{"formula": "Ca3 Ga2 Ge3 N12 Sc4", "sg": "P1, No. 1", "case": "temperature: 300", "xc": "ML-r²SCAN", "mean lattice thermal conductivity with one isotope of each element at 300 K by the Boltzmann equation in r2SCAN [W/(m K)]": 5.0}
{"formula": "CaAl2O(GaO3)2", "sg": "R-3c", "case": "at 300 K", "xc": "ML-r²SCAN", "isotopically pure lattice thermal conductivity [W/(m K)]": 5.5}